Ag0.5K0.5NbO3/KNbO3 heterostructure on Ba0.5Pb0.5ZrO3(001) by an ML model of a dielectric-dependent hybrid + SOC (remark: this method failed a lab check) → electron barrier from the first layer into the second -0.09 eV
Na0.5K0.5NbO3/Pb0.5Sr0.5HfO3 heterostructure on PbHfO3(001) by an ML model of a dielectric-dependent hybrid + SOC (remark: this method failed a lab check) → electron barrier from the first layer into the second 2.02 eV